orthorhombic WY₃Ba in Pmn2₁, orthorhombic was studied in ML-r2SCAN+rVV10, where its Drude plasma energy (maximum over directions) equals 2.10 eV.
orthorhombic Sn₆NiSr in Amm2, orthorhombic was studied in ML-r²SCAN, where its Drude plasma energy (maximum over directions) equals 5.40 eV.
tetragonal Nb₁₅Ge₂₀Mo₆W₉ in I4̄m2, tetragonal was studied in ML-r²SCAN, where its Drude plasma energy (maximum over directions) equals 2.87 eV.
Within ML-r2SCAN+rVV10, monoclinic Bi₂In₃Ca₂ in C2/m, monoclinic is found to have a Drude plasma energy (maximum over directions) of 4.68 eV.
Ca2LaGa4 in Immm was studied in ML-r²SCAN, where its Drude plasma energy (maximum over directions) equals 3.64 eV.
monoclinic Rh₃Pd₂In₉Zr₉ in C2/m, monoclinic was studied in ML-r²SCAN, where its Drude plasma energy (maximum over directions) equals 3.69 eV.
Within ML-r²SCAN, Mg3PtZn2 in P4/mmm is found to have a Drude plasma energy (maximum over directions) of 7.39 eV.
Ca2Al2SiPd7 in P6/mmm was studied in ML-r²SCAN, where its Drude plasma energy (maximum over directions) equals 5.18 eV.